Surrogate-model predictions for materials that may not exist (not calculations):

With an ML model of a dielectric-dependent hybrid + spin-orbit coupling, we obtain for BaHf$_{0.75}$Ge$_{0.25}$O$_{3}$/SrZr$_{0.25}$Hf$_{0.75}$O$_{3}$ on a (001) SrTiO$_{3}$ substrate (remark: this method failed a lab check) a VBM of BaHf$_{0.75}$Ge$_{0.25}$O$_{3}$ relative to SrZr$_{0.25}$Hf$_{0.75}$O$_{3}$ of 0.14 eV.
Calculations on NaCaN (sodium calcium nitride) in Pnma with ML-r2SCAN yield an effective hole mass of 3.9 m_e.
Calculations on glassy Hf$_{12}$Ge$_{20}$Sb$_{9}$Te$_{59}$ with ML-r2SCAN (remark: a learned potential made the glass) yield a static relative permittivity of 28.2.
Calculations on MnAu2Ag in P4/mmm with ML-r2SCAN yield a Drude plasma energy ħΩ_p of 6.50 eV.
With ML-r2SCAN with HSE06 band edges, we obtain for zirconium on the tellurium site in ThHfN$_{2}$Te in C2/c (remark: further charges may be stable) a trap level E$_{t}$ − E$_{v}$ (0/-) of 1.56 eV.
Calculations on Li on Zn's site in Cu2ZnSnS4 in Pmn21 with ML-r2SCAN with HSE06 band edges (remark: further charges may be stable) yield a trap level E$_{t}$ − E$_{v}$ (0/-) of 0.05 eV.
With ML-r2SCAN, we obtain for VNi2 on ZnO(0001) an interfacial energy per unit area (γ$_{int}$) of 0.26 J/m2.
Calculations on the Nb(100)/monolayer TiS$_{3}$ junction with ML-r2SCAN+rVV10 with HSE06 band edges (remark: this method failed a lab check) yield a Schottky barrier height for electrons of -0.01 eV.
Calculations on Sr3CsHBrF3 in Imm2 with ML-r2SCAN yield a B$_{0}$ of 27.6 GPa.
With an ML model of a learned potential, we obtain for amorphous Ge28Ga13Te59 a density ρ of 5.29 g/cm^3.
Calculations on Li$_{2}$CaSc$_{4}$O$_{12}$ (lithium calcium scandium oxide) in P2$_{1}$ with ML-r2SCAN+rVV10 yield a shear modulus μ of 62 GPa.
Calculations on a 4H-SiC channel with an a-Hf$_{0.5}$C$_{0.5}$O$_{1.45}$N$_{0.36}$ dielectric with ML-r2SCAN with hybrid band edges (remark: a learned potential made the glass; this method failed a lab check) yield a conduction band offset (Hf$_{0.5}$C$_{0.5}$O$_{1.45}$N$_{0.36}$ minus 4H-SiC) of 0.88 eV.
With an ML model of a dielectric-dependent hybrid + spin-orbit coupling, we obtain for β-Al0.5In0.25Ga1.25O3/β-Al0.75Ga1.25O3 on β-Al0.25Ga1.75O3(−201) (remark: this method failed a lab check) a VBM of β-Al$_{0.5}$In$_{0.25}$Ga$_{1.25}$O$_{3}$ relative to β-Al$_{0.75}$Ga$_{1.25}$O$_{3}$ of 0.28 eV.
Calculations on K$_{8}$H$_{3}$Cl$_{4}$F in R$\bar{3}$m with ML-r2SCAN yield a conduction-band effective mass of 0.77 m_e.
With ML-r2SCAN and PBEsol+U, we obtain for Cu2FeSiSe4 in I-42m an optical permittivity ε$_{opt}$ of 10.5.
Calculations on CsKGe$_{2}$H$_{6}$ in Cmc2$_{1}$ with ML-r2SCAN yield an effective hole mass of 0.97 m_e.
With ML-r2SCAN+rVV10 with HSE06 band edges, we obtain for the Re(0001)/monolayer SnO junction (remark: this method failed a lab check) a Schottky barrier height for electrons of 1.59 eV.
With ML-r2SCAN, we obtain for amorphous Fe54P29Si17 (remark: a learned potential made the glass) an energy of formation of -0.12 eV per atom.
Calculations on monolayer Bi2Se3 on TaC(100) with ML-r2SCAN+rVV10 with HSE06 band edges (remark: this method failed a lab check) yield a Schottky barrier height for electrons of -0.89 eV.
With ML-r2SCAN, we obtain for MnNb3Se6 in Cm (remark: without LO-TO splitting) a highest Γ-point phonon frequency of 296 cm^-1.
With ML-HSE06 on a learned potential's paths, we obtain for diffusion of interstitial chromium in Sr$_{24}$CrHf$_{5}$O$_{36}$ (strontium chromium hafnium oxide) in P$\bar{3}$ (ion charge: 2, path: the easiest) a migration energy of 1.79 eV.
Calculations on the (001) surface of SrRh2O4 in Pmmn with ML-r2SCAN yield a specific surface energy of 1.44 J/m2.
With ML-r2SCAN, we obtain for GdCo$_{2}$BMo in Cmcm an estimated bandgap of 0.00 eV.
Calculations on a dilute Cr solute in Zn in P6$_{3}$/mmc with ML-r2SCAN yield an E$_{sol}$ relative to the pure solute element of 0.49 eV.